Machine-learning estimates, not calculations

Formula	Theory	Remark	Work of separation W<sub>sep</sub> [J m⁻²]
P63/mmc Ta2AlC(0001) on Pna21 MgGeN2(010)	ML-r2SCAN+rVV10	this method failed a lab check: work of separation	3.37
cubic VIr<sub>3</sub> (100) on top of cubic CsPbBr<sub>3</sub> (100)	ML-r2SCAN+rVV10	this method failed a lab check: work of separation	1.44
orthorhombic BaI<sub>2</sub> (100) on top of tetragonal CaZnF<sub>4</sub> (001)	ML-r2SCAN+rVV10	-	0.41
rhombohedral CdCN<sub>2</sub> (01-12) on top of tetragonal CaHCl (001)	ML-r2SCAN+rVV10	-	0.29
trigonal NiTe<sub>2</sub> (0001) on top of orthorhombic Nb<sub>3</sub>B<sub>4</sub> (001)	ML-r2SCAN+rVV10	-	2.61
tetragonal CuAl<sub>2</sub> (110) on top of cubic BaF<sub>2</sub> (110)	ML-r2SCAN+rVV10	this method failed a lab check: work of separation	0.84
cubic LuMg (100) on top of triclinic CaGe<sub>2</sub>O<sub>5</sub> (010)	ML-r2SCAN+rVV10	this method failed a lab check: work of separation	2.18
P4/mmm TaRu(101) on P6/mmm TaB2(10-12)	ML-r2SCAN+rVV10	-	4.36
cubic Pt (111) on top of tetragonal Ba<sub>2</sub>CaWO<sub>6</sub> (110)	ML-r2SCAN+rVV10	this method failed a lab check: work of separation	1.43
Im-3m Ir3Ge7(110) on P63/mmc AgAlO2(10-10)	ML-r2SCAN+rVV10	this method failed a lab check: work of separation	1.17
Sb(0001) on Al-ended Ta2AlC(0001) (211 MAX structure)	ML-r2SCAN+rVV10	this method has passed no lab check, and failed one on pairs that react	1.09
orthorhombic W<sub>2</sub>C (101) on top of orthorhombic SrSi<sub>6</sub>N<sub>8</sub> (110)	ML-r2SCAN+rVV10	this method failed a lab check: work of separation	3.79
hexagonal Hf<sub>5</sub>Ge<sub>3</sub> (10-10) on top of tetragonal SnO<sub>2</sub> (110)	ML-r2SCAN+rVV10	this method failed a lab check: work of separation	3.26
hexagonal AlTi<sub>4</sub>N<sub>3</sub> (0001) on top of cubic Nb<sub>3</sub>Au (110)	ML-r2SCAN+rVV10	-	4.47
trigonal Sc<sub>2</sub>C (10-10) on top of orthorhombic BaGeO<sub>3</sub> (001)	ML-r2SCAN+rVV10	this method failed a lab check: work of separation	1.56
cubic LaZn (111) on top of cubic Co<sub>2</sub>FeSi (111)	ML-r2SCAN+rVV10	-	3.37